Surrogate-model predictions

According to surrogate r2SCAN, vacancy-assisted diffusion of substitutional Se on Si sites in fluorite-type nickel disilicide in No. 225 has a migration barrier of 1.6 eV.

At the ML-predicted HSE06 level, B diffusing interstitially in monoclinic hafnium(IV) oxide in No. 14 (singly negative) shows a migration barrier of 1.97 eV.

At the estimated r2SCAN level, Ta diffusing interstitially in anatase titanium(IV) oxide in No. 141 (doubly positive) shows a migration barrier of 1.62 eV.

At the ML-estimated r2SCAN level, Fe diffusing interstitially in α-quartz silicon(IV) oxide in No. 154 (net charge 0) shows a migration barrier of 0.3 eV.

According to ML-estimated HSE06, Ni diffusing interstitially in tetragonal strontium titanium trioxide in No. 140 (net charge 0) has a migration barrier of 1.29 eV.

At the surrogate r2SCAN level, B migration by the interstitial mechanism in GeO2 in P3121 (α-quartz, charge +1) shows a migration barrier of 1.62 eV.

At the surrogate r2SCAN level, vacancy-assisted diffusion of substitutional Se on O sites in θ-aluminum(III) oxide in No. 12 (net charge 0) shows a migration barrier of 4.32 eV.

According to ML-estimated r2SCAN, vanadium diffusing interstitially in tetragonal zirconium(IV) oxide in No. 137 (net charge 0) has a migration barrier of 1.73 eV.

According to surrogate r2SCAN, S diffusing interstitially in wurtzite beryllium monoxide in No. 186 (doubly negative) has a migration barrier of 2.19 eV.

According to ML-r2SCAN, O migration by the interstitial mechanism in GaAs in F-43m (zinc-blende, charge -2) has a migration barrier of 1.76 eV.

According to estimated HSE06, Br diffusing interstitially in zinc-blende boron monoarsenide in No. 216 (singly negative) has a migration barrier of 1.36 eV.

According to estimated HSE06, Re diffusing interstitially in zinc-blende indium monophosphide in No. 216 (triply positive) has a migration barrier of 1.62 eV.

At the estimated r2SCAN level, W migration by the interstitial mechanism in AlAs in F-43m (zinc-blende, charge +4) shows a migration barrier of 1.95 eV.

According to surrogate r2SCAN, Fe migration by the interstitial mechanism in SiC in F-43m (3C, charge +3) has a migration barrier of 3.05 eV.

At the estimated r2SCAN level, vacancy-assisted diffusion of substitutional Si on O sites in β-gallium sesquioxide in No. 12 (net charge 0) shows a migration barrier of 2.9 eV.

At the estimated r2SCAN level, I migration by the vacancy mechanism in Rh in Fm-3m (fcc, on Rh's site, paired with a vacancy of Rh) shows a migration barrier of 1.8 eV.